Machine-learning estimates, not calculations

Task: estimate the estimated r2SCAN+rVV10 result for tetragonal Pd4S(100) on orthorhombic Sr2Sn(001) (remark: this method failed a lab check: work of separation).
Answer: W_sep 2.34 J m-2

Task: estimate the estimated r2SCAN+rVV10 result for Fm-3m NaBr(110) on I-42d AgInS2(101).
Answer: W_sep 0.35 J m-2

Task: estimate the estimated r2SCAN+rVV10 result for cubic BaSnO3(110) on orthorhombic TlI(111).
Answer: W_sep 0.6 J m-2

Task: estimate the estimated r2SCAN+rVV10 result for orthorhombic Ta5B6(010) on orthorhombic NiGe(101).
Answer: W_sep 4.35 J m-2